Estimates, from a fitted model

# ML-estimated highest zone-centre phonon frequency [cm⁻¹]
Cl₃Rh₂O₆: 872
Sn₃As₄ (tin arsenide): 198
CoAlMg₄B₄O₁₃: 1287
Hg0.95Li0.05Cl: 300
FeAgPHO₅: 2091
CdH₄N₂: 3233
AgSe2Cl: 262
CoBr3 (R-3): 271
MnAl8H13C3O3: 2001
intermetallic LaAlNi: 299
TiMn0.68Fe1.32O4: 700
Sb₅S₅Br: 327
Mn₃Bi₄Te₃Pb₆Se₂₄: 240
Ni₀.₆₇Zn₀.₃₃O (nickel zinc oxide): 539
Sc₃BO₆: 1150
H3CrO4: 2901
Yb₃Si₂ (ytterbium silicide): 293
Cs₂MnH₉ (cesium manganese hydride): 1927
NiPb₂TeSe₆: 244
S₃SnO₇: 1119
Cd₃TeO₆: 707
CrCoSb: 275
Sr₀.₃Mg₁.₇Ge (strontium magnesium germanide): 269
Mn0.87Li0.13Te: 238
CaCeAsO: 438
S₂N: 1081
Co₀.₃Be₀.₇Br₂ (cobalt beryllium bromide): 553
Nb0.17Mo0.83O3: 1025
NaLiN2O4: 1375
ZnNdPSO₃: 873
EuCNF₃: 1284
Sr₂CrNiTe₆ (strontium chromium nickel telluride): 228